Machine-learning estimates, not calculations

According to ML-predicted HSE06, a complex of Al at a Si site and Te in place of one C atom in 3C-SiC (F-43m) has a binding energy when E_F lies at the conduction band's bottom of 1.31 eV.
At the ML-HSE06 level, scandium at a hafnium site beside lutetium at a hafnium site in HfO2 (Pca21) (remark: shallow levels aren't counted) shows a ε(+1/0) above the valence band maximum of 0.53 eV.